# Values estimated by a neural network for materials that may not exist

Q: What does ML-r2SCAN with HSE06 band edges give for an O_Sb center in SrSb2 in P2_1/c (at the chemical potential limit most favorable to the defect) (remark: further charges may be stable)?
A: The defect formation energy at the valence band maximum (q = -1) is 2.02 eV.